Estimated by a model fitted to DFT

Hf(0001)–Ta₃N₅(110) (pseudobrookite structure) interface by surrogate r2SCAN+rVV10 (remark: this method failed its lab check) -> work of separation 3.23 J/m²
F-43m BeSe(100) on Cmcm InBr(010) by surrogate r2SCAN+rVV10 -> work of separation 0.45 J/m²
RbYS₂(0001) on top of CaCd₂Sb₂(0001) by surrogate r2SCAN+rVV10 -> work of separation 0.24 J/m²
PdCoO₂(0001) on top of TaB(111) by surrogate r2SCAN+rVV10 -> work of separation 5.3 J/m²
P31c Si3N4(10-10) on P-4m2 AlGaAs2(100) [zincblende (110)] by surrogate r2SCAN+rVV10 -> work of separation 2.18 J/m²
Zr(0001)–KMgF₃(110) (cubic perovskite structure) interface by surrogate r2SCAN+rVV10 (remark: this method failed a lab check: a work of adhesion's change between two substrates) -> work of separation 0.96 J/m²
Hf₃Si₂(110) on top of B₁₃C₂(0001) by surrogate r2SCAN+rVV10 -> work of separation 4.92 J/m²
Bi₂MoO₆(100) on top of Sr₂TiO₄(001) by surrogate r2SCAN+rVV10 -> work of separation 0.89 J/m²